Compound & Space group & Theory & Equivalent Debye temperature for the first phonon frequency moment [K] \\
\hline
AlGeSb & P3m1 & ML-r2SCAN & 367 \\
inverse perovskite Dy$_{3}$InN & - & ML-r2SCAN & 321 \\
monoclinic Hg$_{5}$In$_{2}$S$_{8}$ & C2 & ML-r2SCAN+rVV10 & 311 \\
trigonal Nb$_{20}$CoSi$_{3}$C$_{3}$ & P3m1 & ML-r2SCAN & 441 \\